Machine-learning estimates, not calculations

ML-predicted r2SCAN+rVV10 gives Pd4Se(100) on top of TlI(010) (remark: this method failed a lab check: work of separation) a work of separation of 1.27 J/m². ML-predicted r2SCAN+rVV10 gives I41/amd Sn(101) on Pnma Ca2Sn(100) (remark: this method failed a lab check: work of separation) a work of separation of 1.32 J/m². ML-predicted r2SCAN+rVV10 predicts that P-62m Pd2Si(10-10) on P2/c ZnWO4(111) (remark: this method failed a lab check: work of separation) has a work of separation of 1.21 J/m². ML-predicted r2SCAN+rVV10 gives TaP(001) on top of BiO2(11-1) (remark: this method failed a lab check: work of separation) a work of separation of 5.09 J/m². ML-predicted r2SCAN+rVV10 predicts that TiN(001) on top of NbSi2(11−21) (remark: this method has passed no lab check, and failed one on pairs that react) has a work of separation of 2.28 J/m². ML-predicted r2SCAN+rVV10 gives RbSmS2(10-14) on top of KTbS2(10-14) a work of separation of 0.95 J/m². ML-predicted r2SCAN+rVV10 gives Nb(100) on top of SiO2(100) [P4_12_12] (remark: this method failed a lab check: work of separation) a work of separation of 2.85 J/m². ML-predicted r2SCAN+rVV10 predicts that PbTe(100) on top of MgBr2(0001) has a work of separation of 0.21 J/m².